BiMnInO$_6$ in P2$_1$/m, #11, at 300 K; ML-r²SCAN+U; isotopically pure lattice thermal conductivity 9.0 W/(m K)
BaScF$_5$ in C2/c, #15, at 300 K; ML-r2SCAN; isotopically pure lattice thermal conductivity 1.64 W/(m K)
NaDyO2 in I41/amd, temperature: 300; ML-r2SCAN; mean lattice thermal conductivity with one isotope of each element at 300 K by the Boltzmann equation in r2SCAN 7.0 W/(m K)
BaAl$_2$C$_2$ in I4/mcm, #140, temperature: 300; ML-r2SCAN; mean lattice thermal conductivity with one isotope of each element at 300 K by the Boltzmann equation in r2SCAN 14.5 W/(m K)
U(BH$_4$)$_3$ in Fm$\bar{3}$c, #226, at 300 K; ML-r2SCAN; isotopically pure lattice thermal conductivity 3.4 W/(m K)
Zn$_3$Te$_2$S in P3m1, #156; ML-r²SCAN+rVV10; mean lattice thermal conductivity with one isotope of each element at 300 K by the Boltzmann equation in r2SCAN 9.4 W/(m K)
KFeSeS in Cc, #9, at 300 K; ML-r²SCAN+rVV10; isotopically pure lattice thermal conductivity 0.96 W/(m K)
Cu$_2$Bi$_3$SbS$_7$ in C2/m, #12, at 300 K; ML-r²SCAN+rVV10; isotopically pure lattice thermal conductivity 1.09 W/(m K)
Sc$_2$HPO in P3m1, #156; ML-r2SCAN; mean lattice thermal conductivity with one isotope of each element at 300 K by the Boltzmann equation in r2SCAN 12.0 W/(m K)
Cu$_2$ZnSnS$_4$ in I$\bar{4}$, #82, at 300 K; ML-r2SCAN; isotopically pure lattice thermal conductivity 9.4 W/(m K)
OsSbSe in Pbca, #61; ML-r2SCAN; mean lattice thermal conductivity with one isotope of each element at 300 K by the Boltzmann equation in r2SCAN 19.1 W/(m K)
Ca$_2$V$_3$O$_8$ in C2/m, #12, at 300 K; ML-r²SCAN+U; isotopically pure lattice thermal conductivity 5.5 W/(m K)
ordered Sn$_{0.125}$Ge$_{0.875}$S in R3m, #160; ML-r²SCAN+rVV10; mean lattice thermal conductivity with one isotope of each element at 300 K by the Boltzmann equation in r2SCAN 3.3 W/(m K)
DyAl$_2$O$_4$Br in P4/mmm, #123, at 300 K; ML-r2SCAN; isotopically pure lattice thermal conductivity 10.5 W/(m K)
Na$_{12}$La$_2$Nb$_3$Cu$_2$O$_{18}$ in P$\bar{1}$, #2, temperature: 300; ML-r2SCAN; mean lattice thermal conductivity with one isotope of each element at 300 K by the Boltzmann equation in r2SCAN 1.59 W/(m K)
BaNb2Al4Te4O20 in Pnma; ML-r2SCAN; mean lattice thermal conductivity with one isotope of each element at 300 K by the Boltzmann equation in r2SCAN 2.74 W/(m K)